Approximate values from a learned model for known or invented materials (not calculations)

ML-r2SCAN+rVV10 run on Cs2NpSe2Cl2 (space group I4/mmm) finished: hole mass = 1.09 m_e
ML-r2SCAN+rVV10 run on a-As0.49Se0.43Te0.08 (remark: a learned potential made the glass) finished: formation energy = 0.01 eV/atom